Rough figures, taken from calculations and perturbed at random

According to approximate HSE06, the Sr–W complex (Sr_{Hf}–W_{Hf}) in hafnium zirconate [Pc] (atomically ordered alloy) (remark: some electrons of Sr_Hf–W_Hf(-5) may be the host's own; Sr_Hf–W_Hf(-5) may not be converged; some electrons of W_Hf(-3) may be the host's own) has a binding energy for Sr_{Hf}′′ + W_{Hf}′′′ ⇌ (Sr_{Hf}-W_{Hf})′′′′′ (energy released on pairing) of -0.44 eV.
According to approximate HSE06, Ca on Hf's site next to Nb on Hf's site in monoclinic HfO2 [P21/c] has a binding energy for Ca_{Hf}′′ + Nb_{Hf}× ⇌ (Ca_{Hf}-Nb_{Hf})′′ (energy released on pairing) of -0.06 eV.